Estimates for ideal, clean interfaces

WSi2(001) (I4/mmm) grown on ScNi2(111) (Fd-3m)
functional: ML-predicted r²SCAN+rVV10
work of separation: 4.46 J/m²

Pm-3m TbMg(111) on P-3m1 Ta2C(0001)
functional: ML-predicted r²SCAN+rVV10
work of separation: 2.85 J/m²

LuPd(110) (Pm-3m) grown on CdBr2(0001) (P63mc) [4H polytype]
functional: ML-predicted r²SCAN+rVV10
remark: this method failed a lab check: work of separation
work of separation: 0.59 J/m²

Rh(100) (Fm-3m) grown on HfMo2(111) (Fd-3m)
functional: ML-predicted r²SCAN+rVV10
work of separation: 6.17 J/m²

Nd2O3(0001) (P-3m1) grown on Ga2Te5(100) (I4/m)
functional: ML-predicted r²SCAN+rVV10
work of separation: 0.42 J/m²

Sn(100) on top of Sn-terminated Ti2SnC(0001)
functional: ML-predicted r²SCAN+rVV10
remark: this method has passed no lab check, and failed one on pairs that react
work of separation: 1.42 J/m²

CoPt(101) (P4/mmm) grown on TaNi2(112) (I4/mmm)
functional: ML-predicted r²SCAN+rVV10
work of separation: 4.3 J/m²

Pd13Te3(100) (Fd-3m) grown on Te2SO7(010) (Pmn21)
functional: ML-predicted r²SCAN+rVV10
remark: this method failed a lab check: work of separation
work of separation: 0.43 J/m²

CaAg(010) (Cmcm) grown on Hf2Si(001) (I4/mcm)
functional: ML-predicted r²SCAN+rVV10
work of separation: 1.93 J/m²

Nb4AlC3(0001) (P63/mmc) grown on HfSi(110) (Pnma)
functional: ML-predicted r²SCAN+rVV10
work of separation: 3.66 J/m²

Ru(0001) (P63/mmc) grown on Pt2Ge(10-10) (P-62m)
functional: ML-predicted r²SCAN+rVV10
work of separation: 3.88 J/m²

RuAl(110) (Pm-3m) grown on K3OI(110) (Pm-3m)
functional: ML-predicted r²SCAN+rVV10
remark: this method failed a lab check: work of separation
work of separation: 0.46 J/m²

Pm-3m ScAl3(111) on P-6m2 TaN(11-20)
functional: ML-predicted r²SCAN+rVV10
work of separation: 3.43 J/m²

I4/mcm Zr2Si(101) on R-3m RbNdSe2(10-11)
functional: ML-predicted r²SCAN+rVV10
remark: this method failed a lab check: work of separation
work of separation: 1.1 J/m²

Pn-3m Cu2O(110) on R-3m RbSmS2(10-14)
functional: ML-predicted r²SCAN+rVV10
work of separation: 1.28 J/m²

TiN(100) (Fm-3m) grown on Mo3Ga(100) (Pm-3n)
functional: ML-predicted r²SCAN+rVV10
work of separation: 2.72 J/m²